A fitted model's guesses for real and hypothetical materials (not calculations):

At the ML-r²SCAN level, amorphous Al2O3 with a Tc3Ru overlayer (remark: a learned potential made the glass) shows a unrelaxed work of separation of 2.01 J/m².

According to ML-r²SCAN, V3Ba on amorphous HfO2 with 2 O/nm² between them (remark: a learned potential made the glass) has a unrelaxed work of separation of 2.57 J/m².

At the ML-r²SCAN level, Ti3Ga on amorphous Al2O3 (remark: a learned potential made the glass) shows a unrelaxed work of separation of 2.59 J/m².

At the ML-r²SCAN level, amorphous Al2O3 with a SrFe overlayer (remark: a learned potential made the glass) shows a unrelaxed work of separation of 2.16 J/m².

According to ML-r²SCAN, amorphous ZrO2 with a Pt3W overlayer (remark: a learned potential made the glass) has a unrelaxed work of separation of 1.92 J/m².

At the ML-r²SCAN level, amorphous Al2O3 with a PtIr overlayer (remark: a learned potential made the glass) shows a unrelaxed work of separation of 1.25 J/m².

According to ML-r²SCAN, Os3Au on amorphous ZrO2 (remark: a learned potential made the glass) has a unrelaxed work of separation of 1.18 J/m².

According to ML-r²SCAN, amorphous HfSiO4 with a largely disordered Re3Ba overlayer, with 2 O/nm² at the interface (remark: a learned potential made the glass) has a unrelaxed work of separation of 2.23 J/m².

According to ML-r²SCAN, Ba3Ca on amorphous Al2O3 with 7 O/nm² between them (remark: a learned potential made the glass) has a unrelaxed work of separation of 2.40 J/m².

At the ML-r²SCAN level, Ga3Mo on amorphous HfO2 (remark: a learned potential made the glass) shows a unrelaxed work of separation of 0.81 J/m².

According to ML-r²SCAN, amorphous Al2O3 with a crystalline W3ZrN4 overlayer (remark: a learned potential made the glass) has a unrelaxed work of separation of 1.29 J/m².

At the ML-r²SCAN level, amorphous ZrO2 with a crystalline Ta3Ru overlayer, with 2 O/nm² at the interface (remark: a learned potential made the glass) shows a unrelaxed work of separation of 3.67 J/m².

At the ML-r²SCAN level, amorphous HfO2 with a Zn3Sn overlayer, with 7 O/nm² at the interface (remark: a learned potential made the glass) shows a unrelaxed work of separation of 3.19 J/m².

According to ML-r²SCAN, amorphous ZrO2 with a crystalline Os3Ru overlayer (remark: a learned potential made the glass) has a unrelaxed work of separation of 1.74 J/m².

According to ML-r²SCAN, amorphous HfSiO4 with a Pt3Cu overlayer, with 2 O/nm² at the interface (remark: a learned potential made the glass) has a unrelaxed work of separation of 1.11 J/m².

At the ML-r²SCAN level, amorphous ZrO2 with a CoSi overlayer, with 7 O/nm² at the interface (remark: a learned potential made the glass) shows a unrelaxed work of separation of 3.21 J/m².

At the ML-r²SCAN level, amorphous SiO2 with a FePt overlayer (remark: a learned potential made the glass) shows a unrelaxed work of separation of 0.75 J/m².

At the ML-r²SCAN level, RuBa on amorphous SiO2 (remark: a learned potential made the glass) shows a unrelaxed work of separation of 2.04 J/m².

At the ML-r²SCAN level, amorphous HfSiO4 with a Lu3In overlayer (remark: a learned potential made the glass) shows a unrelaxed work of separation of 2.79 J/m².

According to ML-r²SCAN, amorphous ZrO2 with a crystalline TaYC2 overlayer (remark: a learned potential made the glass) has a unrelaxed work of separation of 2.39 J/m².

At the ML-r²SCAN level, amorphous SiO2 with a NiSr overlayer (remark: a learned potential made the glass) shows a unrelaxed work of separation of 2.11 J/m².

At the ML-r²SCAN level, CdRu on amorphous HfO2 with 4.5 O/nm² between them (remark: a learned potential made the glass) shows a unrelaxed work of separation of 2.40 J/m².

At the ML-r²SCAN level, amorphous HfO2 with a Gd3Pb overlayer, with 2 O/nm² at the interface (remark: a learned potential made the glass) shows a unrelaxed work of separation of 3.53 J/m².

At the ML-r²SCAN level, amorphous ZrO2 with a BaCr overlayer, with 7 O/nm² at the interface (remark: a learned potential made the glass) shows a unrelaxed work of separation of 2.87 J/m².

According to ML-r²SCAN, crystalline Hf3Pd on amorphous Al2O3 (remark: a learned potential made the glass) has a unrelaxed work of separation of 3.95 J/m².

According to ML-r²SCAN, amorphous HfO2 with a crystalline VAlC2 overlayer, with 7 O/nm² at the interface (remark: a learned potential made the glass) has a unrelaxed work of separation of 3.38 J/m².

According to ML-r²SCAN, crystalline Hf3TaN4 on amorphous ZrO2 (remark: a learned potential made the glass) has a unrelaxed work of separation of 1.61 J/m².

According to ML-r²SCAN, crystalline AlN on amorphous ZrO2 (remark: a learned potential made the glass) has a unrelaxed work of separation of 3.13 J/m².

According to ML-r²SCAN, amorphous HfO2 with a Ta3Tc overlayer, with 7 O/nm² at the interface (remark: a learned potential made the glass) has a unrelaxed work of separation of 3.20 J/m².

According to ML-r²SCAN, amorphous HfO2 with an AgV overlayer (remark: a learned potential made the glass) has a unrelaxed work of separation of 0.97 J/m².

At the ML-r²SCAN level, amorphous Al2O3 with an In3Au overlayer (remark: a learned potential made the glass) shows a unrelaxed work of separation of 0.49 J/m².

According to ML-r²SCAN, HfPd on amorphous HfO2 with 7 O/nm² between them (remark: a learned potential made the glass) has a unrelaxed work of separation of 4.21 J/m².